Rough figures, taken from calculations and perturbed at random.

In approximate r²SCAN, the energy relative to the main interface site (in place of Ge, in the first atomic layer of Ge) associated with magnesium replacing germanium or silicon at the interface of Si0.5Ge0.5 grown on (001)-oriented germanium (1.55 x 10^14 cm^-2) (remark: the alloy is an ordered stand-in) is 0.1 eV.
With the approximate HSE06 functional, the metastable transition level above valence band (-2/-3) for a copper interstitial neighboring carbon at the oxygen position (Cu_i–C_O) in α-Al2O3 (R-3c, No. 167) (remark: the host may rearrange around C_O–Cu_i(-3); a level of C_O–Cu_i may be missing) works out to 7.5 eV.
The approximate r²SCAN value of the solute-vacancy binding energy (positive if they attract) for vacancy-assisted diffusion of substitutional gallium on tungsten sites in bcc W (Im-3m, No. 229) is 0.43 eV.
System: yttrium at the germanium position neighboring phosphorus at the germanium position (Y_Ge–P_Ge) in alpha-quartz GeO2 (remark: Y_Ge can rearrange into a lower defect); functional: approximate HSE06; binding energy (positive if they attract) (between neutral defects): 4.87 eV.
Entry for Ca on Hf's site next to Y on Hf's site in monoclinic HfO2 (P21/c) (remark: the host may rearrange around Ca_Hf–Y_Hf(0); the host may rearrange around Ca_Hf(0)): approximate HSE06 binding energy (positive if they attract) (between neutral defects) = about 1.0 eV.
Our approximate HSE06 estimate of the transition level below conduction band (-1/-2) for substitutional beryllium neighboring substitutional beryllium (Be_C–Be_C) in diamond (C) is about 3.85 eV.
Within the approximate r²SCAN approximation, the energy relative to the main interface site (in place of As, in the interior of GaAs) for Te incorporated on the As sublattice at the AlAs-on-GaAs(001) interface (1.56 x 10^14 cm^-2) takes the value -0.1 eV.
Property: binding energy (positive if they attract) (Mg_Zr(-2) + Nb_Zr(-1) → Mg_Zr–Nb_Zr(-3)); system: Mg on Zr's site next to Nb on Zr's site in monoclinic ZrO2 (P21/c); approximate r²SCAN value: -0.2 eV.
The approximate r²SCAN data give the binding energy (positive if they attract) (Ca_Zr(-2) + Ca_Zr(0) → Ca_Zr–Ca_Zr(-2)) for calcium at the zirconium position neighboring calcium at the zirconium position (Ca_Zr–Ca_Zr) in monoclinic ZrO2 (P2_1/c, No. 14) (remark: the host may rearrange around Ca_Zr–Ca_Zr(-2); the host may rearrange around Ca_Zr(0)) as about 0.82 eV.
Note on the Sn0.09375Si0.90625/Ge0.21875Si0.78125 heterojunction (substrate: Si(001)): electron barrier from the first layer into the second with approximate HSE06+SOC is 0.3 eV.
Our approximate HSE06 estimate of the segregation energy (from the interior of GaAs) for manganese substituted for gallium or indium at the interface between In0.5Ga0.5P and the GaAs(001) substrate (1.56 x 10^14 cm^-2) is about -0.23 eV.
Approximate HSE06+SOC | substitutional S on Ge site 7 (3 Ti, 2 Ge and 1 Si neighbors) in plane 1 of the amorphous Ti0.50(Si,Ge)0.50/Si0.5Ge0.5 contact (wide sample 3) | shift of the electron barrier | -0.2 eV
System: Bi on Si's site next to interstitial H in diamond cubic Si (Fd-3m); functional: approximate HSE06; binding energy (positive if they attract) (between neutral defects): about 2.16 eV.
We report the approximate HSE06 transition level above valence band (+1/0) for an oxygen vacancy defect neighboring arsenic at the silicon position (Vac_O–As_Si) in quartz (SiO2) (P3_221, No. 154) (remark: the host may rearrange around As_Si–v_O(+1)) as 5.08 eV.
The table lists the approximate r2SCAN+rVV10 with HSE06 band edges electron barrier for cubic Lu2Ti2O7(100) contacted by tetragonal Ta4N5(001) (remark: this method failed a lab check: a barrier's change between two metals on one substrate) as about 1.15 eV.
